Task: estimate the ML-DFT-r2SCAN result for NaZnAlN2 in P1.
Answer: electron effective mass 0.28 m0

Task: estimate the ML-DFT-HSE06 result for KRbLi₂V₂P₂O₁₂ in C2/c, no. 15.
Answer: ε_∞ 2.6

Task: estimate the ML-DFT-r2SCAN result for the (101̄) surface plane of Ga₂HfO₅ in C2/c, no. 15.
Answer: valence band maximum below the vacuum level 7.3 eV

Q: What does ML-r2SCAN+rVV10 give for the monolayer molybdenum disulfide/iridium oxide (110) interface?
A: The unrelaxed work of adhesion is 0.5 J m⁻².

Task: estimate the ML-DFT-r2SCAN result for Sr and Ti on each other's sites in SrTi2O5 in Cmcm (charge: 0).
Answer: total energy change on exchanging the positions of two nearby atoms 3.3 eV

Task: estimate the ML-DFT-r2SCAN result for Ga₂HoScS₆ in P2₁/c, no. 14.
Answer: hole effective mass m_h* 1.1 m0

Q: What does ML-DFT-r2SCAN give for Ca₃RhSb₃ in C2/m, no. 12?
A: The predicted energy gap is 0.0 eV.

Q: What does ML-r2SCAN+rVV10 with HSE06 band edges give for P4/nmm Ta₂Se (001) deposited on I4/mmm Rb₂CaH₄ (001) (remark: this method failed a lab check)?
A: The electron barrier height is 3.0 eV.

Task: estimate the ML-r2SCAN+rVV10 with HSE06 band edges result for silver on the calcium site in Ca₇InAgAs₂Se₆ in P2/c, no. 13 (remark: further charges may be stable).
Answer: acceptor ionization energy (0/-1) 0.1 eV

Task: estimate the ML-DFT-HSE06 result for Ca6SSe5 in C2/m.
Answer: ε_∞ 4.9

Q: What does ML-r2SCAN+rVV10 give for Hf2SnSb3 in P21/m?
A: The ω_p is 2.9 eV.

Task: estimate the ML-DFT-r2SCAN result for SrHfS₃ in Pmc2₁, no. 26 (300 K).
Answer: isotopically pure κ_ph 1.9 W/(m·K)

Task: estimate the ML-DFT-PBEsol result for Ni₃PdH in Pm3̄m, no. 221.
Answer: bulk modulus B 218 GPa

Q: What does ML-r2SCAN+rVV10 give for Pm3̄m lanthanum tristannide (110)/Pa3̄ ruthenium disulfide (100) (remark: this method failed a lab check)?
A: The ideal work of separation (W_sep) is 1.5 J m⁻².

Q: What does ML-DFT-r2SCAN give for the (100) surface plane of YV₃O₉ in C2/c, no. 15 (from the bulk band edges)?
A: The valence band maximum below the vacuum level is 8.5 eV.

Q: What does ML-vdW-DF3-opt2 give for the (01-15) surface of Nb5V3SnS10 in R-3m?
A: The work function Φ is 4.4 eV.